Surrogate-model predictions for materials that may not exist (not first-principles results).

Cs3AuTe2 [R-3c] by ML-r2SCAN+rVV10 (remark: without LO-TO splitting) → highest Γ-point phonon frequency 184 1/cm
Na2Te (111) on a Sb2Te3 (0001) substrate by ML-r2SCAN+rVV10 with HSE06 band edges → valence band step from Sb2Te3 to Na2Te -0.08 eV
ScAsO4 [I41/amd], N on O's site by ML-r2SCAN with HSE06 band edges (remark: further charges may be stable) → (0/-) acceptor level above the valence band 2.65 eV
tetragonal Zn2VAlSi2O10 [#122] by ML-DFT (r2SCAN) → clamped-ion dielectric permittivity ε(∞) 3.30
tetragonal Ga2Pd3La [#123], (110) face by an ML model of the study of adsorption in HSE06+D4 (starting from r2SCAN's structures) → CO adsorption energy (HSE06+D4) -1.37 eV
Zn2NbV3O8 [R-3m] by ML-r2SCAN+U → m_e* 3.7 m₀
VCr6Al [P4/mmm] by ML-DFT-PBEsol → predicted band-gap energy 0.00 eV
a-PrTbO3 on top of Ge by ML-r2SCAN with hybrid band edges (remark: a learned potential made the glass; this method failed a lab check; 4f levels left out) → conduction band step from Ge to PrTbO3 2.51 eV